Estimated by a model fitted to DFT

formula  symmetry  system  theory  remark  transition level above valence band (-2/-3) [eV]
HfO2  Pca21  Li on Hf's site next to Mg on Hf's site  estimated HSE  shallow levels aren't counted  1.7